Q: What does ML-r2SCAN shifted to the HSE06 gap give for tetragonal CsAuC2 (space group P4/mmm, no. 123)?
A: The α at 589 nm (direct transitions only) is 0.0 per μm.

Q: What does ML-r2SCAN+rVV10 shifted to the HSE06 gap give for orthorhombic Fr3MgCd4P7 (space group F222, no. 22)?
A: The α at 589 nm (direct transitions only) is 3.5 per μm.

Task: estimate the ML-r2SCAN shifted to the HSE06 gap result for Rb2TlEuF6 (space group P21/c).
Answer: α at 589 nm (direct transitions only) 0.0 per μm

Q: What does ML-r2SCAN+rVV10 shifted to the HSE06 gap give for FrVSb2S7 (space group C2)?
A: The α at 589 nm (direct transitions only) is 0.2 per μm.